Values estimated by a neural network for real and hypothetical materials.

With ML-r2SCAN+rVV10, we obtain for TlLaSiSe4 in P2_1 an average electron effective mass of 1.05 mₑ.

With ML-r2SCAN, we obtain for La4Be2Zn3Se9O2 in Pnma an average electron effective mass of 0.93 mₑ.

Calculations on Rb3USi2Te6 in C2/m with ML-r2SCAN+rVV10 yield an average electron effective mass of 5.0 mₑ.

Calculations on AgHAs2O6 in C2/c with ML-r2SCAN+rVV10 yield an average electron effective mass of 0.46 mₑ.

Calculations on LaNiO2(O2) in P-43m with ML-r2SCAN yield an average electron effective mass of 3.4 mₑ.

With ML-r2SCAN+rVV10, we obtain for Mg3U2CdBr2O8 in P2_1 an average electron effective mass of 7.5 mₑ.

With ML-r2SCAN+rVV10, we obtain for LiSrAsS3 in F222 an average electron effective mass of 0.60 mₑ.

With ML-r2SCAN, we obtain for Ba3BiP in Pnma an average electron effective mass of 0.31 mₑ.

With ML-r2SCAN, we obtain for LiAgPuO4 in Cmcm an average electron effective mass of 4.3 mₑ.

With ML-r2SCAN+rVV10, we obtain for Na3In2Ag3F12 in R-3m an average electron effective mass of 0.54 mₑ.

With ML-r2SCAN, we obtain for CdIn2S4 in I-42m an average electron effective mass of 0.209 mₑ.

Calculations on HfO(NO3)2 in Immm with ML-r2SCAN+rVV10 yield an average electron effective mass of 2.75 mₑ.

With ML-r2SCAN, we obtain for Y2Ni2O5 in P31c an average electron effective mass of 4.8 mₑ.

With ML-r2SCAN, we obtain for As4O7 in P-1 an average electron effective mass of 1.63 mₑ.

With ML-r2SCAN+U, we obtain for Li2NiMo2O8 in P-1 an average electron effective mass of 7.3 mₑ.

Calculations on GdRbPo2 in R-3m with ML-r2SCAN+rVV10 yield an average electron effective mass of 0.70 mₑ.

Calculations on Ni3Zr2Te3O16 in Cm with ML-r2SCAN+U yield an average electron effective mass of 0.56 mₑ.

Calculations on BiYBr6 in C2 with ML-r2SCAN+rVV10 yield an average electron effective mass of 1.95 mₑ.

With ML-r2SCAN, we obtain for Li6Ga2O7 in P-1 an average electron effective mass of 0.77 mₑ.

With ML-r2SCAN, we obtain for Ac2MnNbO8 in C2/m an average electron effective mass of 3.4 mₑ.

With ML-r2SCAN+rVV10, we obtain for C14H12F2N4O4 in Cc an average electron effective mass of 7.0 mₑ.

With ML-r2SCAN+rVV10, we obtain for C12H9ClFTeO3 in P-1 an average electron effective mass of 5.7 mₑ.

With ML-r2SCAN, we obtain for Na3Cs3HgH8 in R-3m an average electron effective mass of 0.56 mₑ.

Calculations on Ba3As2S8 in P21/c with ML-r2SCAN+rVV10 yield an average electron effective mass of 0.68 mₑ.